Estimated by a model fitted to DFT

Cu in an interstitial position adjacent to an O monovacancy in m-HfO₂ was studied in surrogate HSE06 hybrid DFT (remark: shallow levels aren't counted), where its transition level above valence band (+3/+1) equals 3.16 eV. Nb on Zr's site next to Sn on Zr's site in monoclinic ZrO2 [P21/c] was studied in ML-HSE06 hybrid DFT, where its binding energy (positive if they attract) (Nb_Zr(-1) + Sn_Zr(-2) → Nb_Zr–Sn_Zr(-3)) equals -0.23 eV. Interstitial Ni diffusion in GaSb [F4̄3m] (zinc-blende, q=+1) was studied in ML-predicted r2SCAN meta-GGA, where its migration barrier equals 0.33 eV. Vanadium in an interstitial position adjacent to substitutional Ag in diamond cubic Si [Fd3̄m] was studied in surrogate HSE06 hybrid DFT (remark: shallow levels aren't counted), where its transition level above valence band (+1/0) equals 0.3 eV. Within ML-HSE06 hybrid DFT, a Mo-for-Ga substitution adjacent to an In-for-Ga substitution in beta-Ga₂O₃ [C2/m] is found to have a binding energy (positive if they attract) (In_Ga(0) + Mo_Ga(+1) → In_Ga–Mo_Ga(+1)) of -0.01 eV. An Y-for-Al substitution adjacent to a Sn-for-Al substitution in wurtzite AlN [P6₃mc] was studied in ML-HSE06 hybrid DFT (remark: shallow levels aren't counted), where its transition level below conduction band (+1/-1) equals 1.23 eV. Within ML-estimated r2SCAN meta-GGA, interstitial Ta diffusion in InGaZnO₄ [P2/m] (ordered crystalline, q=+3) is found to have a migration barrier of 1.1 eV. An Y-for-Hf substitution adjacent to a Ca-for-Hf substitution in ordered Hf₀.₅Zr₀.₅O₂ [Pc] (alloy with ordered site occupancy) was studied in estimated HSE06 hybrid DFT, where its binding energy (positive if they attract) (between neutral defects) equals 0.61 eV. Cr in an interstitial position adjacent to a B antisite on the N site in hexagonal BN was studied in ML-HSE06 hybrid DFT, where its binding energy (positive if they attract) (B_N(0) + Cr_i(+1) → B_N–Cr_i(+1)) equals 3.24 eV. Within estimated r2SCAN meta-GGA, interstitial Zr diffusion in Y₃Al₅O₁₂ [Ia3̄d] (garnet, q=+2) is found to have a migration barrier of 1.19 eV. Within ML-estimated HSE06 hybrid DFT, an O monovacancy adjacent to a Re-for-Al substitution in θ-Al₂O₃ (remark: shallow levels aren't counted) is found to have a transition level above valence band (+4/+3) of 1.32 eV. Within estimated HSE06 hybrid DFT, Cl migration by the vacancy mechanism in SiC [F-43m] (3C, on Si's site, paired with a vacancy of Si, charge -1) is found to have a migration barrier of 4.97 eV. Within ML-predicted r2SCAN meta-GGA, diffusion of the S(Ru)-V(Ru) complex in Ru [P6₃/mmc] (hcp) is found to have a migration barrier of 1.79 eV. Within surrogate HSE06 hybrid DFT, an As antisite on the Ga site adjacent to an Ag-for-Ga substitution in ZB GaAs is found to have a binding energy (positive if they attract) (Ag_Ga(-1) + As_Ga(+2) → Ag_Ga–As_Ga(+1)) of 0.79 eV. Li in an interstitial position adjacent to a W-for-Ga substitution in alpha-GaN was studied in estimated HSE06 hybrid DFT, where its binding energy (positive if they attract) (W_Ga(0) + Li_i(+1) → W_Ga–Li_i(+1)) equals 0.27 eV. Interstitial Be next to interstitial Co in zinc-blende ZnSe [F-43m] was studied in ML-predicted HSE06 hybrid DFT (remark: shallow levels aren't counted), where its transition level above valence band (+1/0) equals 2.4 eV. Within estimated HSE06 hybrid DFT, C on O's site next to interstitial vanadium (V, which isn't a vacancy) in bixbyite In2O3 [Ia-3] is found to have a binding energy (positive if they attract) (C_O(+2) + vanadium_i(+1) → C_O–vanadium_i(+3)) of 0.54 eV. Within ML-estimated HSE06 hybrid DFT, a La-for-Hf substitution adjacent to an In-for-Si substitution in hafnon (HfSiO₄) is found to have a binding energy (positive if they attract) (In_Si(0) + La_Hf(-1) → In_Si–La_Hf(-1)) of 0.13 eV. A P-for-Si substitution adjacent to a Ba-for-Si substitution in quartz (SiO₂) [P3₂21] was studied in ML-HSE06 hybrid DFT (remark: shallow levels aren't counted), where its transition level above valence band (0/-1) equals 2.53 eV. Within surrogate HSE06 hybrid DFT, a Ta-for-Cd substitution adjacent to a Fe-for-Cd substitution in cubic CdTe is found to have a binding energy (positive if they attract) (Fe_Cd(0) + Ta_Cd(+1) → Fe_Cd–Ta_Cd(+1)) of 0.12 eV. Li in an interstitial position adjacent to a Fe-for-La substitution in hexagonal La₂O₃ [P3̄m1] was studied in ML-estimated HSE06 hybrid DFT, where its binding energy (positive if they attract) (Fe_La(-1) + Li_i(+1) → Fe_La–Li_i(0)) equals 0.58 eV. A Sn-for-Ti substitution adjacent to a Ca-for-Ti substitution in anatase TiO₂ was studied in ML-HSE06 hybrid DFT (remark: shallow levels aren't counted), where its transition level above valence band (0/-2) equals 1.27 eV. Within estimated HSE06 hybrid DFT, N in an interstitial position adjacent to a Mg-for-Be substitution in wurtzite BeO (remark: shallow levels aren't counted) is found to have a transition level above valence band (0/-1) of 3.84 eV. Within surrogate HSE06 hybrid DFT, Li in an interstitial position adjacent to substitutional P in diamond-cubic Ge [Fd3̄m] is found to have a binding energy (positive if they attract) (between neutral defects) of 0.02 eV.